Formula & Space group & System & Method & Remark & Result \\
\hline
cubic KBr(100) on a monoclinic TaON(111̄) substrate & - & - & ML-r²SCAN+rVV10 with HSE06 band edges & - & barrier height for holes going from KBr to TaON -0.35 eV \\
cubic CaF₂(111) on a TbNbO₄(221̄) (C2/c) substrate, fit 2 & - & - & ML-r²SCAN+rVV10 with HSE06 band edges & 4f levels left out & barrier height for holes going from CaF₂ to TbNbO₄ -2.41 eV \\
Na₂BeSiSe₄ & Pc & 300 K & ML-DFT (r2SCAN) & - & lattice thermal conductivity κl in the absence of isotopic disorder 1.06 W/m·K \\
Sc₂Si & Pnma & - & ML-DFT (r2SCAN) & - & ΔEf -0.65 eV per atom \\